# Values estimated by a neural network

At the ML model of a learned potential level, non-crystalline Ta0.06Ge0.21Se0.19S0.54 shows a volumetric mass density of 3.03 g/cm^3.
According to an ML model of a learned potential, non-crystalline Si0.61Al0.31La0.08O1.8 has a volumetric mass density of 2.70 g/cm^3.
According to an ML model of a learned potential, non-crystalline As0.37Sb0.05Te0.43Se0.15 has a volumetric mass density of 5.20 g/cm^3.
According to an ML model of a learned potential, non-crystalline lanthanum silicon tantalum oxynitride (Si/(La+Si+Ta) = 0.4, Ta/(La+Si+Ta) = 0.07, N/(N+O) = 0.4) has a volumetric mass density of 5.38 g/cm^3.
At the ML model of a learned potential level, non-crystalline Ge0.08Si0.37Te0.33Se0.22 shows a volumetric mass density of 3.88 g/cm^3.
At the ML model of a learned potential level, non-crystalline As0.45Se0.55 shows a volumetric mass density of 4.25 g/cm^3.
At the ML model of a learned potential level, amorphous Ge22Al14Se64 shows a volumetric mass density of 3.98 g/cm^3.
According to an ML model of a learned potential, non-crystalline As0.33S0.67 has a volumetric mass density of 2.79 g/cm^3.
At the ML model of a learned potential level, non-crystalline Ge0.31Sb0.23Te0.46 shows a volumetric mass density of 5.72 g/cm^3.
According to an ML model of a learned potential, non-crystalline Al0.5Zr0.35Si0.15O1.75 has a volumetric mass density of 3.74 g/cm^3.
According to an ML model of a learned potential, amorphous As55Ge6Si5S34 has a volumetric mass density of 3.50 g/cm^3.
At the ML model of a learned potential level, amorphous Si82Ta13Mg5 oxynitride with 17% N shows a volumetric mass density of 3.13 g/cm^3.
According to an ML model of a learned potential, amorphous Al53S47 oxynitride with 40% N has a volumetric mass density of 3.18 g/cm^3.
According to an ML model of a learned potential, amorphous Mg73Si22Al5 oxide has a volumetric mass density of 2.85 g/cm^3.
According to an ML model of a learned potential, amorphous Si62Al23Ta15 oxynitride with 32% N has a volumetric mass density of 3.61 g/cm^3.
According to an ML model of a learned potential, non-crystalline Ge0.14As0.25Te0.49Se0.12 has a volumetric mass density of 5.06 g/cm^3.
According to an ML model of a learned potential, non-crystalline Si0.53Sc0.47O1.77 has a volumetric mass density of 2.90 g/cm^3.
At the ML model of a learned potential level, non-crystalline Al0.73Si0.15Ti0.12O1.64 shows a volumetric mass density of 2.93 g/cm^3.
At the ML model of a learned potential level, amorphous Mg43Si30N27 oxide shows a volumetric mass density of 2.92 g/cm^3.
According to an ML model of a learned potential, non-crystalline Ge0.34Si0.15Se0.51 has a volumetric mass density of 4.08 g/cm^3.
At the ML model of a learned potential level, non-crystalline Ga0.22As0.16Sb0.13Se0.49 shows a volumetric mass density of 4.85 g/cm^3.
At the ML model of a learned potential level, amorphous Sb84Mg16 oxide shows a volumetric mass density of 4.30 g/cm^3.
At the ML model of a learned potential level, amorphous Ga45Se39Si16 shows a volumetric mass density of 4.38 g/cm^3.
According to an ML model of a learned potential, amorphous As25Ga6Si42Se27 has a volumetric mass density of 3.82 g/cm^3.